Neither calculated nor measured, every value below is a machine-learned model's estimate of what the named method would find. Some random noise has been added.

ML-HSE06 | a tellurium–chromium defect pair (Te_Si–Cr_i) in silicon-I | pair binding energy for neutral pair from neutral constituents (positive = bound) | about 0.15 eV
The ML-HSE06 binding energy (positive if they attract) (between neutral defects) for the Bi$_{\mathrm{Si}}$–Zr$_{\mathrm{i}}$ complex in zinc-blende Si$_{0.5}$Ge$_{0.5}$ (an ordered alloy) is 0.1 eV.
For the attachment energy (one extra neutral interstitial joining a neutral cluster, positive if bound) of a monovacancy with four P substituted in its first shell in α-Ge with a single S interstitial attached, ML-HSE06 yields 1.8 eV.
With the ML-HSE06 functional, the pair binding energy (neutral defects, positive if bound) for Sc on Ge's site next to interstitial Li in zinc-blende SiGe (F-43m, an ordered alloy) works out to 1.1 eV.
The short answer is that the ML-HSE06 binding energy (positive if they attract) (between neutral defects) for Pd on Si's site next to interstitial Ru in zinc-blende SiGe (F-43m, an ordered alloy) is about 2.13 eV.
System: the Liᵢ–Pdᵢ complex in silicon-I; functional: ML-HSE06; binding energy (positive if they attract) (between neutral defects): 0.62 eV.
